Properties predicted by machine learning for known or invented materials (not calculations):

ML-HSE06 predicts that NaNi(SeO4)F in #63 has an electronic dielectric constant of 2.75.
ML-r²SCAN gives the (001) surface of Ag2S2O7 in P-1 (from the bulk band edges) an ionization potential (IP) of 7.29 eV.
ML-r²SCAN predicts that LuHfB4 in P6/mmm has a formation energy per atom of -0.93 eV atom⁻¹.
ML-r²SCAN gives LiTlZn2O4 in #31 a static relative permittivity of 11.1.
ML-r2SCAN+rVV10 with HSE06 band edges predicts that P21/m HfS3(001) on Ia-3d Y3Al5O12(110) has a valence band offset Ev(film) − Ev(substrate) of 0.00 eV.
ML-HSE06 predicts that the (001) surface of Ho2Se3 in Fddd (from the bulk band edges) (remark: 4f levels left out) has an ionization potential (IP) of 5.63 eV.
ML-r²SCAN predicts that RbY2AsS2 in P-3m1 has a CBM effective mass of 0.43 m_e.
ML-r2SCAN+rVV10 gives β-BeCl2 an isotopically pure average lattice thermal conductivity at 300 K (r2SCAN, BTE) of 1.55 W/m-K.